ML estimates for materials that may not exist (not calculations).

Q: What does ML-HSE06 with spin–orbit coupling give for AlGaP (Al fraction 0.3125)/In0.1875Al0.125Ga0.6875P on a (110) Ge substrate (remark: this method failed a lab check)?
A: The valence band discontinuity ΔEv (positive if higher in Al0.3125Ga0.6875P) is -0.1 eV.

Q: What does ML-HSE06 with spin–orbit coupling give for In0.4375Ga0.5625As0.6875P0.3125/GaAs on a (001) In0.25Al0.75As substrate (remark: this method failed a lab check)?
A: The valence band discontinuity ΔEv (positive if higher in In0.4375Ga0.5625As0.6875P0.3125) is -0.2 eV.

Q: What does ML-HSE06 with spin–orbit coupling give for GaN/CdZnO (Cd fraction 0.1875) on a (0001) AlN substrate (remark: this method failed a lab check)?
A: The valence band discontinuity ΔEv (positive if higher in GaN) is -0.2 eV.

Q: What does ML-HSE06 with spin–orbit coupling give for Si/SiGe (Ge fraction 0.40625) on a (001) Ge0.9Sn0.1 substrate (remark: this method failed a lab check)?
A: The valence band discontinuity ΔEv (positive if higher in Si) is -0.2 eV.

Task: estimate the ML-HSE06 with spin–orbit coupling result for GaAsP (P fraction 0.875)/GaAsP (P fraction 0.6875) on a (001) Si0.375Ge0.625 substrate (remark: this method failed a lab check).
Answer: valence band discontinuity ΔEv (positive if higher in GaAs0.125P0.875) -0.1 eV

Task: estimate the ML-HSE06 with spin–orbit coupling result for AlGaSb (Al fraction 0.875)/AlGaSb (Al fraction 0.6875) on a (001) InAs substrate (remark: this method failed a lab check).
Answer: valence band discontinuity ΔEv (positive if higher in Al0.875Ga0.125Sb) -0.1 eV

Task: estimate the ML-HSE06 with spin–orbit coupling result for In0.6875Ga0.3125As/AlAs0.4375Sb0.5625 on In0.0625Ga0.9375As(001) (remark: this method failed a lab check).
Answer: valence band discontinuity ΔEv (positive if higher in In0.6875Ga0.3125As) -0.1 eV

Task: estimate the ML-HSE06 with spin–orbit coupling result for In0.25Al0.75As0.8125P0.1875/InAlP (In fraction 0.5625) on a (001) GaAs substrate (remark: this method failed a lab check).
Answer: valence band discontinuity ΔEv (positive if higher in In0.25Al0.75As0.8125P0.1875) 0.3 eV